Surrogate-model predictions

- Sr(111) on NaF(110) (rock salt structure): ML-predicted r2SCAN+rVV10 (remark: this method failed a lab check: a work of adhesion's change between two substrates) work of separation (WoS) 0.56 J m-2
- Ce(001) on top of WB(110) (α-MoB structure): ML-predicted r2SCAN+rVV10 (remark: this method has passed no lab check, and failed one on pairs that react) work of separation (WoS) 3.38 J m-2
- zinc-blende AlSb(110) on cubic GaN(100): ML-predicted r2SCAN+rVV10 work of interfacial separation 2.7 J m-2
- orthorhombic Pb₃O₄(100) on orthorhombic MgGeN₂(100): ML-predicted r2SCAN+rVV10 work of interfacial separation 1.62 J m-2
- cubic GaP(110) on cubic TlBr(100): ML-predicted r2SCAN+rVV10 work of interfacial separation 0.44 J m-2
- hexagonal MoSe₂(0001) on CaFe2O4-type SrY₂O₄(100): ML-predicted r2SCAN+rVV10 work of interfacial separation 0.4 J m-2
- tetragonal SrWO₄(112) on orthorhombic Li₂PdO₂(001): ML-predicted r2SCAN+rVV10 work of interfacial separation 0.73 J m-2
- trigonal AlPO₄(0001) on orthorhombic AlGaN₂(100) [wurtzite (11-20)]: ML-predicted r2SCAN+rVV10 work of interfacial separation 1.69 J m-2
- hexagonal TiB₂(0001) on tetragonal InGaP₂(112) [zincblende (110)]: ML-predicted r2SCAN+rVV10 (remark: this method failed a lab check: work of separation) work of interfacial separation 3.33 J m-2
- cubic TiW(111) [bcc (111)] on trigonal Ni₂In₃(0001): ML-predicted r2SCAN+rVV10 work of interfacial separation 4 J m-2
- tetragonal Nb₅Se₄(100) on cubic Nb₃Al₂C(100): ML-predicted r2SCAN+rVV10 work of interfacial separation 1.39 J m-2
- TiAl(101) on top of PtSi(111) (MnP structure): ML-predicted r2SCAN+rVV10 (remark: this method has passed no lab check, and failed one on pairs that react) work of separation (WoS) 3.18 J m-2
- orthorhombic Mo₂C(101) on orthorhombic TlF₃(010): ML-predicted r2SCAN+rVV10 (remark: this method failed a lab check: work of separation) work of interfacial separation 4.4 J m-2
- P4/nmm PrOI(001) on Fm-3m CsF(110): ML-predicted r2SCAN+rVV10 work of interfacial separation 0.16 J m-2
- cubic Rb₂O(110) on tetragonal ThOS(001): ML-predicted r2SCAN+rVV10 work of interfacial separation 0.5 J m-2
- orthorhombic CsCuO(110) on trigonal Ho₂O₂Se(011̄1): ML-predicted r2SCAN+rVV10 work of interfacial separation 0.39 J m-2
- orthorhombic Pd₂B(101) on cubic YH₂(110): ML-predicted r2SCAN+rVV10 work of interfacial separation 2.75 J m-2
- L21 Co₂MnAl(100) on tetragonal Sr₂TiO₄(001): ML-predicted r2SCAN+rVV10 (remark: this method failed a lab check: work of separation) work of interfacial separation 1.72 J m-2
- rhombohedral Ca₂PI(0001) on SiO₂(101) (P4₁2₁2): ML-predicted r2SCAN+rVV10 work of interfacial separation 1.26 J m-2
- η′-Cu₆Sn₅(110) on cubic HfC(100): ML-predicted r2SCAN+rVV10 work of interfacial separation 2.06 J m-2
- rhombohedral NdAlO₃(101̄4) on monoclinic InTaO₄(110): ML-predicted r2SCAN+rVV10 work of interfacial separation 2.09 J m-2
- P-3m1 Co2AlSi2(11-20) on P63/mmc Tb(10-11): ML-predicted r2SCAN+rVV10 work of interfacial separation 3.13 J m-2
- CaCu5-type YCo₅(101̄0) on β-Ta₂N(101̄0): ML-predicted r2SCAN+rVV10 work of interfacial separation 4.39 J m-2
- cubic NiMnSb(111) on hexagonal Nb₂GaC(0001): ML-predicted r2SCAN+rVV10 work of interfacial separation 3.75 J m-2
- cubic LiCl(100) on orthorhombic SrZrO₃(010): ML-predicted r2SCAN+rVV10 work of interfacial separation 0.7 J m-2
- rutile RuO₂(100) on rhombohedral RbLaSe₂(0001): ML-predicted r2SCAN+rVV10 (remark: this method failed a lab check: work of separation) work of interfacial separation 0.42 J m-2
- bcc Na(110) on fcc Th(111): ML-predicted r2SCAN+rVV10 work of interfacial separation 0.84 J m-2
- hexagonal AuSn(101̄1) on cubic SnF₃(100): ML-predicted r2SCAN+rVV10 (remark: this method failed a lab check: work of separation) work of interfacial separation 0.33 J m-2
- β-W(110) on α-MoGe₂(001): ML-predicted r2SCAN+rVV10 work of interfacial separation 4.59 J m-2
- cubic GaN(110) on cubic RuSi(100): ML-predicted r2SCAN+rVV10 work of interfacial separation 2.03 J m-2
- Fm-3m PrH2(110) on R-3m CaGa2As2(11-20): ML-predicted r2SCAN+rVV10 (remark: this method failed a lab check: work of separation) work of interfacial separation 1.24 J m-2
- β′-TaRu(101) on monoclinic TaSb₂(001): ML-predicted r2SCAN+rVV10 work of interfacial separation 3.76 J m-2